Estimates, from a fitted model

Lab notebook, p. 12: Dy₃.₉₆Yb₀.₀₄TiSe₄O₄, ML-estimated forbidden gap = 0.25 eV
Lab notebook, p. 12: In₃.₄Ga₀.₆Cu₂Te₇, ML-estimated forbidden gap = 0.90 eV